Surrogate-model predictions

estimated r2SCAN+rVV10 run on orthorhombic TiSi(001) on cubic LuPd(110) finished: W_sep = 2.5 J/m²
estimated r2SCAN+rVV10 run on face-centered cubic Pb(111) on cubic C(110) (remark: this method failed a lab check: work of separation) finished: W_sep = 2.3 J/m²
estimated r2SCAN+rVV10 run on Na2O(111) (antifluorite structure) with an Ag(001) overlayer (remark: this method failed a lab check: a work of adhesion's change between two substrates) finished: W_sep = 0.5 J/m²
estimated r2SCAN+rVV10 run on hexagonal WC(10-10) on orthorhombic Sb2Se3(101) (remark: this method failed a lab check: work of separation) finished: W_sep = 0.7 J/m²
estimated r2SCAN+rVV10 run on hexagonal MoN(10-10) on cubic PbS(110) (remark: this method failed a lab check: work of separation) finished: W_sep = 1.3 J/m²
estimated r2SCAN+rVV10 run on Fm-3m LiH(100) on Fm-3m KCl(100) finished: W_sep = 0.2 J/m²
estimated r2SCAN+rVV10 run on orthorhombic Ta3S2(010) on cubic LaTe(100) finished: W_sep = 1.2 J/m²
estimated r2SCAN+rVV10 run on cubic La(100) on P-Ti3AlC(100) finished: W_sep = 2.3 J/m²
estimated r2SCAN+rVV10 run on Fd-3m HfW2(100) on P63/mmc Dy(10-10) finished: W_sep = 3.8 J/m²
estimated r2SCAN+rVV10 run on cubic TaIr3(100) on orthorhombic FeP2(101) (remark: this method failed a lab check: work of separation) finished: W_sep = 5.1 J/m²
estimated r2SCAN+rVV10 run on D019 Ti3Al(0001) on face-centered cubic Al(110) finished: W_sep = 3.1 J/m²
estimated r2SCAN+rVV10 run on L12 Ni3Si(111) on tetragonal BaSe3(100) (remark: this method failed a lab check: work of separation) finished: W_sep = 1.8 J/m²